Estimates from a network trained on simulations (not simulated directly).

With ML-r2SCAN+rVV10 with HSE06 band edges, we obtain for TiO₂(110) (P4₂/mnm) contacted by 1T-PtTe₂(0001) (remark: this method failed a lab check) an electron barrier of 0.55 eV.
Calculations on skutterudite CoSb₃(110) contacted by hexagonal C(0001) with ML-r2SCAN+rVV10 with HSE06 band edges (remark: this method failed a lab check) yield an electron barrier of 0.73 eV.
Calculations on Fm-3m Au(111) on P-3m1 Ba3MgNb2O9(11-20) with ML-r2SCAN+rVV10 with HSE06 band edges (remark: this method failed a lab check) yield an electron barrier of 1.27 eV.
Calculations on Fm-3m Au(110) on Pbcn CaNb2O6(010), fit 2 with ML-r2SCAN+rVV10 with HSE06 band edges (remark: this method failed a lab check) yield an electron barrier of 1.54 eV.
With ML-r2SCAN+rVV10 with HSE06 band edges, we obtain for cubic SrTiO₃(110) contacted by tetragonal Ta₂Ni(211) (remark: this method failed a lab check) an electron barrier of 0.06 eV.
With ML-r2SCAN+rVV10 with HSE06 band edges, we obtain for LaGaAs₂(100) (P-4m2) [zincblende (110)] contacted by trigonal HfTe₂(0001) (remark: this method failed a lab check) an electron barrier of 0.53 eV.
With ML-r2SCAN+rVV10 with HSE06 band edges, we obtain for orthorhombic Sr₃Sn₂O₇(100) contacted by cubic ScAl₃(110) (remark: this method failed a lab check) an electron barrier of -0.12 eV.
With ML-r2SCAN+rVV10 with HSE06 band edges, we obtain for B1 CdO(100) contacted by tetragonal Ti₅Se₄(100) (remark: this method failed a lab check) an electron barrier of -0.97 eV.
With ML-r2SCAN+rVV10 with HSE06 band edges, we obtain for tetragonal MgAs₄(101) contacted by TiSi₂(111) (Fddd) (remark: this method failed a lab check) an electron barrier of 0.68 eV.
Calculations on Pm-3m AuZn(110) on R-3m RbSmS2(10-14) with ML-r2SCAN+rVV10 with HSE06 band edges (remark: this method failed a lab check; 4f levels left out) yield an electron barrier of 0.98 eV.
Calculations on trirutile ZnSb₂O₆(101) contacted by CsCl-type HoMg(110), coincidence cell 2 with ML-r2SCAN+rVV10 with HSE06 band edges (remark: this method failed a lab check; 4f levels left out) yield an electron barrier of -0.57 eV.
With ML-r2SCAN+rVV10 with HSE06 band edges, we obtain for monoclinic La₂SiO₅(010) contacted by tetragonal Ni₂B(110) (remark: this method failed a lab check) an electron barrier of 2.61 eV.
Calculations on InSe(0001) (P-6m2) contacted by tetragonal TaO₂(110) with ML-r2SCAN+rVV10 with HSE06 band edges (remark: this method failed a lab check) yield an electron barrier of -0.10 eV.
With ML-r2SCAN+rVV10 with HSE06 band edges, we obtain for P-3m1 PdTe2(0001) on F-43m CdSe(110) (remark: this method failed a lab check) an electron barrier of 0.28 eV.
With ML-r2SCAN+rVV10 with HSE06 band edges, we obtain for rhombohedral RbNdO₂(0001) contacted by orthorhombic NiGe(001) (remark: this method failed a lab check; 4f levels left out) an electron barrier of 4.12 eV.
With ML-r2SCAN+rVV10 with HSE06 band edges, we obtain for cubic ZnSe(100) contacted by cubic TiC(100), coincidence cell 2 (remark: this method failed a lab check) an electron barrier of 1.64 eV.
With ML-r2SCAN+rVV10 with HSE06 band edges, we obtain for tetragonal AgYTe₂(001) contacted by α-Co₂Si(100) (remark: this method failed a lab check) an electron barrier of 0.61 eV.
With ML-r2SCAN+rVV10 with HSE06 band edges, we obtain for orthorhombic InI(001) contacted by α-Ga(001) (remark: this method failed a lab check) an electron barrier of 0.79 eV.
With ML-r2SCAN+rVV10 with HSE06 band edges, we obtain for cuprite Cu₂O(110) contacted by tetragonal Hf₃Si₂(100) (remark: this method failed a lab check) an electron barrier of 0.69 eV.
Calculations on Fm-3m Al(100) on P212121 ZnO2H2(101) with ML-r2SCAN+rVV10 with HSE06 band edges (remark: this method failed a lab check) yield an electron barrier of 0.61 eV.
With ML-r2SCAN+rVV10 with HSE06 band edges, we obtain for P63/mmc AuSn(0001) on Fm-3m CaO(100) (remark: this method failed a lab check) an electron barrier of 2.60 eV.
Calculations on P6322 Ni3N(11-21) on P21/m In6S7(001) with ML-r2SCAN+rVV10 with HSE06 band edges (remark: this method failed a lab check) yield an electron barrier of 0.11 eV.
With ML-r2SCAN+rVV10 with HSE06 band edges, we obtain for monoclinic ZrSe₃(001) contacted by orthorhombic SrSn(001) (remark: this method failed a lab check) an electron barrier of 0.19 eV.
With ML-r2SCAN+rVV10 with HSE06 band edges, we obtain for trigonal GeO₂(10-11) contacted by Cu3Au-type HfIr₃(111) (remark: this method failed a lab check) an electron barrier of 1.00 eV.
Calculations on rutile-type CoF₂(100) contacted by tetragonal TaTe₄(110), coincidence cell 3 with ML-r2SCAN+rVV10 with HSE06 band edges (remark: this method failed a lab check) yield an electron barrier of 1.89 eV.
Calculations on cubic CsPbF₃(100) contacted by body-centered cubic V(100) with ML-r2SCAN+rVV10 with HSE06 band edges (remark: this method failed a lab check) yield an electron barrier of 1.38 eV.
With ML-r2SCAN+rVV10 with HSE06 band edges, we obtain for half-Heusler NbFeSb(110) contacted by tetragonal V₃B₂(110) (remark: this method failed a lab check) an electron barrier of 0.47 eV.
With ML-r2SCAN+rVV10 with HSE06 band edges, we obtain for Pm-3m ZrIr3(111) on P63/m Sr3GaN3(0001) (remark: this method failed a lab check) an electron barrier of -0.40 eV.
With ML-r2SCAN+rVV10 with HSE06 band edges, we obtain for Cmcm SrSn(010) on I-42m Cu2CdSnTe4(001) (remark: this method failed a lab check) an electron barrier of 0.06 eV.
With ML-r2SCAN+rVV10 with HSE06 band edges, we obtain for NaCl-type NaI(100) contacted by hexagonal Ti(10-11) (remark: this method failed a lab check) an electron barrier of 0.68 eV.
With ML-r2SCAN+rVV10 with HSE06 band edges, we obtain for cubic CdF₂(111) contacted by hexagonal NbAu₂(10-10) (remark: this method failed a lab check) an electron barrier of 0.17 eV.
Calculations on cubic AlP(110) contacted by cubic ScS(100) with ML-r2SCAN+rVV10 with HSE06 band edges (remark: this method failed a lab check) yield an electron barrier of 0.72 eV.